These calculated values have been blurred a little, so none is exact.

Going by approximate HSE, the energy to transfer the dopant from the InP interior to the interface for Be replacing Ga or In at the interface of In0.5Ga0.5As grown on InP(001) (1.43×10¹⁴ cm⁻²) should be -0.3 eV.
When the Li interstitial at the interface between Ge and the Si(110) substrate (1.59×10¹⁴ cm⁻²) is treated with approximate HSE, the energy of segregation from the silicon interior to the interface is -0.2 eV.
The approximate r²SCAN functional places the energy to transfer the dopant from the GaP interior to the interface for the F interstitial at the interface between GaP and the Si(001) substrate (0.84×10¹⁴ cm⁻²) at about -0.25 eV.
The approximate r²SCAN data give the energy to transfer the dopant from the Si0.25Ge0.75 interior to the interface for Te substituting for Ge or Si at the interface of Ge grown on Si0.25Ge0.75(001) (0.79×10¹⁴ cm⁻²) (remark: the alloy is an ordered stand-in) as about 0.1 eV.
In approximate HSE, the energy of segregation from the silicon interior to the interface associated with indium substituted for germanium or silicon at the interface of Si0.75Ge0.25 grown on Si(110) (1.19×10¹⁴ cm⁻²) (remark: the alloy is an ordered stand-in) is about -0.15 eV.
With exchange and correlation described by approximate r²SCAN, the energy to transfer the dopant from the GaSb interior to the interface for the InAs/GaSb(001) heterostructure with an interfacial Ga atom replaced by Be (1.33×10¹⁴ cm⁻²) is about -0.02 eV.
The approximate r²SCAN prediction for the energy to transfer the dopant from the In0.25Ga0.75As interior to the interface of Bi in place of As at the interface of In0.25Ga0.75As on GaAs(001) (1.56×10¹⁴ per cm²) is about 0.03 eV.
